formula; symmetry; case; theory; remark; result
P6_3/mmc K3As (10-10) on P-3m1 ZrS2 (0001); -; -; ML-r²SCAN+rVV10; this method failed a lab check; work of interfacial separation 0.65 J m-2
monoclinic strontium cadmium arsenide (Sr3Cd2As4); C2/m, no. 12; neutral Cd vacancy (V(Cd)), under cadmium-rich conditions; ML-r²SCAN+rVV10; -; formation enthalpy 1.36 eV
tetragonal cesium strontium chloride (CsSr2Cl5); I4/mcm, no. 140; (102) slab, from the bulk band edges; ML-HSE06; -; valence band maximum below the vacuum level 7.49 eV
CaMn2N2; Fddd; -; ML-r2SCAN; -; bulk modulus B0 103 GPa